Calculated results with some random noise added

Formula & Symmetry & Case & Method & Remark & Result \\
\hline
hexagonal La2O3 & - & Hf at a site normally held by La adjacent to H at an interstitial site & approximate HSE06 & a level of Hf_La–H_i(-1) may be missing; a level of Hf_La–H_i(-2) may be missing & transition level above valence band (-1/-2) 4.45 eV \\
monoclinic Ga2O3 & - & Be on Ga's site next to In on Ga's site & approximate HSE06 & - & binding energy (positive if they attract) (Be_Ga(-1) + In_Ga(0) → Be_Ga–In_Ga(-1)) -0.22 eV \\
periclase (MgO) & - & substitutional Sc on the Mg site as a nearest neighbour of the F_O substitutional defect & approximate HSE06 & at or just beyond a band edge in HSE06 & 0/-1 thermodynamic level (from VBM) 7.23 eV \\
Sc2O3 & - & Cl in interstitial configuration in the +1 charge state, bixbyite & approximate HSE06 & - & long-range migration barrier (in all three dimensions) 2.32 eV \\
HfZrO4 & Pc & complex of a Ta atom occupying a Hf site and substitutional Y on the Zr sublattice, an ordered alloy & approximate HSE06 & some electrons of Ta_Hf–Y_Zr(-3) may be the host's own; some electrons of Ta_Hf–Y_Zr(-4) may be the host's own & E_C − ε(-3/-4) 0.38 eV \\
4H-SiC & P63mc & one Sc atom in place of a host Si atom with Be occupying one Si site as its nearest neighbour & approximate HSE06 & Be_Si–Sc_Si can rearrange into a lower defect & binding energy for Be_Si(-2) + Sc_Si(-1) → Be_Si–Sc_Si(-3) -0.51 eV \\
hafnon, HfSiO4 & - & Y on Hf's site next to interstitial H & approximate HSE06 & - & binding energy (positive if they attract) (between neutral defects) 6.32 eV \\
bixbyite In2O3 & - & nearest-neighbor pair of a magnesium atom occupying an indium site and a Mg_In substitution & approximate HSE06 & the host may rearrange around Mg_In–Mg_In(+1); the host may rearrange around Mg_In(+1) & pair binding energy for a Fermi level at the host's own trapped hole's level 0.89 eV \\
α-Al2O3 & R-3c & nearest-neighbor pair of silicon in place of one aluminum atom and hafnium substituting for aluminum & approximate HSE06 & - & binding energy (positive if they attract) (Hf_Al(-1) + Si_Al(-1) → Hf_Al–Si_Al(-2)) 1.93 eV \\
α-quartz SiO2 & - & N at a site normally held by O adjacent to S on the O sublattice & approximate HSE06 & the host may rearrange around N_O–S_O(+3); N_O–S_O(+3) may not be converged; S_O(+2) may not be converged; the host may rearrange around S_O(+2) & binding energy (positive if they attract) (N_O(+1) + S_O(+2) → N_O–S_O(+3)) 1.87 eV \\
monoclinic HfO2 & P21/c & Ti occupying one Hf site directly beside the O monovacancy & approximate HSE06 & - & binding energy (positive if they attract) (Fermi level at the conduction band's bottom) -0.35 eV \\
wurtzite AlN & - & single Li atom replacing Al and Zn occupying one Al site side by side & approximate HSE06 & - & energy released by the reaction Li_Al(0) + Zn_Al(0) → Li_Al–Zn_Al(0) 0.56 eV \\
B4 ZnO & - & Mg_Zn-Zn_i complex & approximate HSE06 & Mg_Zn–Zn_i(+2) has rearranged away from the named sites & binding energy with the Fermi level at the valence band's top 0.28 eV \\
wurtzite GaN & - & complex of substitutional C on the N sublattice and a Mg_Ga substitution & approximate HSE06 & - & charge-neutral pair binding energy 0.43 eV \\
m-ZrO2 & - & one Y atom in place of a host Zr atom as a nearest neighbour of the O monovacancy & approximate HSE06 & at or just beyond a band edge in HSE06 & charge transition level (-1/-2) below the conduction band minimum 0.39 eV \\
ZrSiO4 & - & Ag(i), q = +1, zircon-type & approximate r2SCAN & - & long-range migration barrier (along [0 0 1]) 0.55 eV \\
sinoite (Si2N2O) & - & N in place of one O atom paired with a H_i interstitial & approximate HSE06 & - & ε(+1/0) referenced to the valence band edge -0.01 eV \\
Y3Al5O12 & Ia-3d & S(O) diffusing via V(O) [0], garnet & approximate r2SCAN & At the highest saddle the closed shell isn't the lowest electronic state & migration barrier (along [1 -1 -1]) 3.79 eV \\
Si-I & - & complex of Au substituting for Si and a Te_Si substitution & approximate HSE06 & at or just beyond a band edge in HSE06 & transition level above valence band (+2/+1) 0.04 eV \\
anatase TiO2 & - & complex of one Al atom in place of a host Ti atom and N on the O sublattice at nearest-neighbour separation & approximate HSE06 & Al_Ti–N_O(+6) may not be converged & energy of the +6/+4 transition above the valence band top 1.45 eV \\
beta-Si3N4 & - & nearest-neighbour pair of Mg substituting for Si and one H atom in an interstitial position & approximate HSE06 & - & pair binding energy (Mg_Si(-2) + H_i(+1) → Mg_Si–H_i(-1)) 1.34 eV \\
zinc-blende ZnTe & - & N in place of one Te atom paired with N replacing a Te atom & approximate HSE06 & the host may rearrange around N_Te–N_Te(+2) & ε(+2/-2) referenced to the valence band edge 0.93 eV \\
quartz-type GeO2 & - & nearest-neighbor pair of substitutional N on the O sublattice and Al at a Ge site & approximate HSE06 & - & fixed-charge binding energy for Al_Ge(-1) + N_O(-1) → Al_Ge–N_O(-2) -1.45 eV \\
crystalline InGaZnO4, with Ga and Zn ordered in rows & - & Li on the Zn site paired with Mg on the Zn site & approximate HSE06 & - & ε(0/-1) referenced to the valence band edge 0.38 eV \\